| crystal | symmetry | method | remark | result |
|---|---|---|---|---|
| a-Al0.8Zr0.2O1.37N0.15/WSe2 monolayer interface | - | ML-r²SCAN with hybrid band edges | a learned potential made the glass; this method failed a lab check | electron tunneling barrier 1.4 eV |
| Sc5Mn4Al | No. 123 | ML-r2SCAN | - | estimated E_gap 0.0 eV |
| Mn8Ba3 | No. 166 | ML-r²SCAN+D4 | - | G 17 GPa |
| In(101) on Bi2MgO6(101) | - | ML-r²SCAN+rVV10 with HSE06 band edges | this method failed a lab check | electron Schottky barrier -1.1 eV |